Estimates for ideal, clean interfaces

## monoclinic SrNb<sub>2</sub>O<sub>6</sub>(101) on cubic BAs(111)B
estimated r²SCAN+rVV10 results
work of separation: 0.86 J/m²

## Cmcm YGe(010) on P63/mmc Os(0001)
estimated r²SCAN+rVV10 results
work of separation: 3.64 J/m²

## tetragonal Mo<sub>5</sub>Si<sub>3</sub>(100) on orthorhombic MgTi<sub>2</sub>O<sub>5</sub>(001)
estimated r²SCAN+rVV10 results
remark: this method failed a lab check: work of separation
work of separation: 1.76 J/m²

## orthorhombic Cr<sub>3</sub>C<sub>2</sub>(101) on rhombohedral NaScO<sub>2</sub>(0001)
estimated r²SCAN+rVV10 results
remark: this method failed a lab check: work of separation
work of separation: 0.61 J/m²

## Pb(111) on top of ZrC(001)
estimated r²SCAN+rVV10 results
remark: this method has passed no lab check, and failed one on pairs that react
work of separation: 1.27 J/m²

## tetragonal ZrAl<sub>3</sub>(001) on tetragonal SnO(001)
estimated r²SCAN+rVV10 results
remark: this method failed a lab check: work of separation
work of separation: 1.31 J/m²

## tetragonal Hf<sub>3</sub>Ge(100) on monoclinic HfSe<sub>3</sub>(10-1)
estimated r²SCAN+rVV10 results
remark: this method failed a lab check: work of separation
work of separation: 3.29 J/m²

## cubic NiAl(111) on trigonal HfTe<sub>2</sub>(0001)
estimated r²SCAN+rVV10 results
work of separation: 1.46 J/m²

## Im-3m Na(111) on Pnnm FeAs2(001)
estimated r²SCAN+rVV10 results
remark: this method failed a lab check: work of separation
work of separation: 1.45 J/m²

## cubic YH<sub>2</sub>(110) on cubic SrTl(111)
estimated r²SCAN+rVV10 results
work of separation: 1.5 J/m²

## Fd-3m LiGa(111) on Pnma TlAgTe(001)
estimated r²SCAN+rVV10 results
remark: this method failed a lab check: work of separation
work of separation: 0.89 J/m²

## orthorhombic V<sub>3</sub>B<sub>4</sub>(110) on hexagonal Be(10-11)
estimated r²SCAN+rVV10 results
work of separation: 3.69 J/m²

## P63/mmc Be(0001) on Pnma TcP3(100)
estimated r²SCAN+rVV10 results
remark: this method failed a lab check: work of separation
work of separation: 2.51 J/m²

## body-centered cubic Mo(100) on tetragonal RuIn<sub>3</sub>(001)
estimated r²SCAN+rVV10 results
remark: this method failed a lab check: work of separation
work of separation: 3.04 J/m²

## hexagonal ScB<sub>2</sub>(11-20) on TiO<sub>2</sub>(110) (P4<sub>2</sub>/mnm)
estimated r²SCAN+rVV10 results
remark: this method failed a lab check: work of separation
work of separation: 1.99 J/m²

## cubic YH<sub>2</sub>(111) on hexagonal Ru<sub>7</sub>B<sub>3</sub>(0001)
estimated r²SCAN+rVV10 results
work of separation: 3.55 J/m²

## Sr(111) on WSi2(110) (molybdenum disilicide structure)
estimated r²SCAN+rVV10 results
remark: this method has passed no lab check, and failed one on pairs that react
work of separation: 1.82 J/m²

## cubic SrTl(110) on face-centered cubic Au(110)
estimated r²SCAN+rVV10 results
work of separation: 2.46 J/m²

## hexagonal AuSn(0001) on hexagonal Pt<sub>2</sub>Si<sub>3</sub>(0001)
estimated r²SCAN+rVV10 results
work of separation: 1.6 J/m²

## cubic ScPt<sub>3</sub>(111) on Fe2P-type Pd<sub>2</sub>Si(0001)
estimated r²SCAN+rVV10 results
work of separation: 3.45 J/m²

## orthorhombic Bi<sub>2</sub>SiO<sub>5</sub>(100) on hexagonal WS<sub>2</sub>(0001)
estimated r²SCAN+rVV10 results
work of separation: 0.26 J/m²

## face-centered cubic Ag(111) on tetragonal AgInSe<sub>2</sub>(101)
estimated r²SCAN+rVV10 results
remark: this method failed a lab check: work of separation
work of separation: 0.96 J/m²

## K(110) on top of TiAl-terminated Ti<sub>3</sub>AlC(111)
estimated r²SCAN+rVV10 results
remark: this method has passed no lab check, and failed one on pairs that react
work of separation: 0.95 J/m²

## tetragonal MnIr(110) on cubic AlAs(110)
estimated r²SCAN+rVV10 results
remark: this method failed a lab check: work of separation
work of separation: 2.53 J/m²